La(001)/TiSi(110) interface by ML-r²SCAN+rVV10 (remark: this method failed a lab check) -> interfacial cleavage energy 2.30 J/m2
AgMg(110) on TiO2-ended BaTiO3(001) (cubic perovskite structure) by ML-r²SCAN+rVV10 (remark: this method failed a lab check) -> interfacial cleavage energy 1.48 J/m2
Tl(0001)/ZnTiO<sub>3</sub>(10−14) interface by ML-r²SCAN+rVV10 (remark: this method failed a lab check) -> interfacial cleavage energy 0.52 J/m2
Ag(001)/MoC(10−11) interface by ML-r²SCAN+rVV10 (remark: this method failed a lab check) -> interfacial cleavage energy 2.33 J/m2
Sc(0001)/Mo<sub>2</sub>N(100) interface by ML-r²SCAN+rVV10 (remark: this method failed a lab check) -> interfacial cleavage energy 4.00 J/m2
Zn(0001)/SnO2-terminated BaSnO<sub>3</sub>(001) interface by ML-r²SCAN+rVV10 (remark: this method failed a lab check) -> interfacial cleavage energy 1.07 J/m2
Re(0001)/NiGe(011) interface by ML-r²SCAN+rVV10 (remark: this method failed a lab check) -> interfacial cleavage energy 3.26 J/m2
Al(001) on LaPO4(010) (monazite structure) by ML-r²SCAN+rVV10 (remark: this method failed a lab check) -> interfacial cleavage energy 0.48 J/m2
Ir(111)/RhSi(001) interface by ML-r²SCAN+rVV10 (remark: this method failed a lab check) -> interfacial cleavage energy 3.99 J/m2
Na(110)/LiCl(001) interface by ML-r²SCAN+rVV10 (remark: this method failed a lab check) -> interfacial cleavage energy 0.19 J/m2
Ni(111)/KBr(110) interface by ML-r²SCAN+rVV10 (remark: this method failed a lab check) -> interfacial cleavage energy 0.56 J/m2
Al<sub>3</sub>Sc(111)/MgAl<sub>2</sub>O<sub>4</sub>(001) interface by ML-r²SCAN+rVV10 (remark: this method failed a lab check) -> interfacial cleavage energy 0.65 J/m2
Mo(110)/HfGeO<sub>4</sub>(112) interface by ML-r²SCAN+rVV10 (remark: this method failed a lab check) -> interfacial cleavage energy 2.52 J/m2
Mg(0001) on Sc2Si2O7(110) (thortveitite structure) by ML-r²SCAN+rVV10 (remark: this method failed a lab check) -> interfacial cleavage energy 0.59 J/m2
AgMg(110)/KMgF<sub>3</sub>(110) interface by ML-r²SCAN+rVV10 (remark: this method failed a lab check) -> interfacial cleavage energy 0.68 J/m2
Ta(110) on Mo-ended Mo2B(001) (CuAl2 structure) by ML-r²SCAN+rVV10 (remark: this method failed a lab check) -> interfacial cleavage energy 5.45 J/m2
Ti(0001)/C-terminated W<sub>2</sub>C(110) interface by ML-r²SCAN+rVV10 (remark: this method failed a lab check) -> interfacial cleavage energy 5.10 J/m2
NiAl(110)/LaGaO<sub>3</sub>(100) interface by ML-r²SCAN+rVV10 (remark: this method failed a lab check) -> interfacial cleavage energy 1.51 J/m2
RuAl(110)/TiSi(001) interface by ML-r²SCAN+rVV10 (remark: this method failed a lab check) -> interfacial cleavage energy 3.81 J/m2
Cu(111)/ReB<sub>2</sub>(10−10) interface by ML-r²SCAN+rVV10 (remark: this method failed a lab check) -> interfacial cleavage energy 3.90 J/m2
RuAl(110) on WSi-ended W5Si3(110) (W5Si3 structure) by ML-r²SCAN+rVV10 (remark: this method failed a lab check) -> interfacial cleavage energy 4.66 J/m2
Ni(111)/β-gallia-structured Ga<sub>2</sub>O<sub>3</sub>(100) interface by ML-r²SCAN+rVV10 (remark: this method failed a lab check) -> interfacial cleavage energy 1.05 J/m2
Cu3Au(111) on Pd2Si(11−21) (Fe2P structure) by ML-r²SCAN+rVV10 (remark: this method failed a lab check) -> interfacial cleavage energy 2.84 J/m2
Cu(111)/Y<sub>2</sub>SiO<sub>5</sub>(−111) interface by ML-r²SCAN+rVV10 (remark: this method failed a lab check) -> interfacial cleavage energy 0.99 J/m2